Rough figures, taken from calculations and perturbed at random

m-ZrO2, F_O-Ti_Zr complex / approximate HSE06 / E_C − ε(0/-1): 0.68 eV
monoclinic HfO2 (space group P21/c), Zr-on-Hf substitution and interstitial Cu on neighbouring sites / approximate HSE06 / distance of the +3/+2 level below the conduction band: 4.97 eV